ML estimates for materials that may not exist (not calculations)

In5Se2 (C2/c) by ML-r2SCAN => longitudinal sound speed 2.79 km/s
RuCoMnGe (F-43m) by ML-r2SCAN => longitudinal sound speed 5.90 km/s
GaCoO2 (R-3m) by ML-r2SCAN => longitudinal sound speed 7.07 km/s
SnAl3Ti14Y16 (P3m1) by ML-r2SCAN => longitudinal sound speed 4.87 km/s
CuZrMgO (F-43m) by ML-r2SCAN => longitudinal sound speed 6.12 km/s
Mg2InSO4F3 (P-1) by ML-r2SCAN+U => longitudinal sound speed 4.76 km/s
Sr2Si2Ag (Fm-3m) by ML-r2SCAN => longitudinal sound speed 4.53 km/s
Y4MgAg3 (Im-3m) by ML-r2SCAN => longitudinal sound speed 4.08 km/s
WPd2Co4Ba2 (P-3m1) by ML-r2SCAN => longitudinal sound speed 3.60 km/s
TiP2O6F2 (P-3) by ML-r2SCAN+rVV10 => longitudinal sound speed 4.85 km/s
ReRhY2B2N2 (P-4m2) by ML-r2SCAN => longitudinal sound speed 6.55 km/s
AuRhP3 (C2/m) by ML-r2SCAN => longitudinal sound speed 5.23 km/s
AlKSe2 (I4/mcm) by ML-r2SCAN+rVV10 => longitudinal sound speed 3.84 km/s
PtAuZn (P-62m) by ML-r2SCAN => longitudinal sound speed 3.71 km/s
Mg7Sc (I4/mmm) by ML-r2SCAN => longitudinal sound speed 6.04 km/s
AlZnRh2La (P4/nmm) by ML-r2SCAN => longitudinal sound speed 4.58 km/s
GaMn2Ho (Pnma) by ML-r2SCAN => longitudinal sound speed 4.21 km/s
B14H24N6Rb2 (P-1) by ML-r2SCAN+rVV10 => longitudinal sound speed 3.75 km/s
Ga5RuYb (P4/mmm) by ML-r2SCAN => longitudinal sound speed 4.45 km/s
CsHSeO4 (P1) by ML-r2SCAN => longitudinal sound speed 2.79 km/s
GaTi6Sb (Amm2) by ML-r2SCAN => longitudinal sound speed 5.72 km/s
MgV2O10Sr2 (C2/m) by ML-r2SCAN+U => longitudinal sound speed 5.03 km/s
Ca9Ti3Si7Os3O35 (P-1) by ML-r2SCAN => longitudinal sound speed 7.20 km/s
Pd12Mn3V (P4/mmm) by ML-r2SCAN => longitudinal sound speed 4.88 km/s
Ba2OS (I4/mmm) by ML-r2SCAN+rVV10 => longitudinal sound speed 4.15 km/s
Pt2Ba6Nb (C2/m) by ML-r2SCAN => longitudinal sound speed 2.07 km/s
Al3GeC (Cmcm) by ML-r2SCAN => longitudinal sound speed 7.47 km/s
Bi8ZnZr3 (R-3) by ML-r2SCAN+rVV10 => longitudinal sound speed 3.20 km/s
Ni6Au2B (P-62m) by ML-r2SCAN => longitudinal sound speed 4.60 km/s
IrRhSi2 (Pmn21) by ML-r2SCAN => longitudinal sound speed 5.79 km/s
Sb11Co2O20 (P31c) by ML-r2SCAN+U => longitudinal sound speed 3.67 km/s
Pt6CoW (C2/m) by ML-r2SCAN => longitudinal sound speed 4.54 km/s